Surrogate-model predictions

At the ML-r2SCAN+rVV10 level, cubic TiPtGe (110) on top of zircon-type ZrSiO4 (100) shows a separation work of 1.88 J/m^2.